Values estimated by a neural network for possibly hypothetical materials (not calculations)

We ran ML-DFT-r2SCAN on monoclinic Zn2PtRuO6 (No. 12) and found that its paramagnetic Curie temperature θp is -126 K.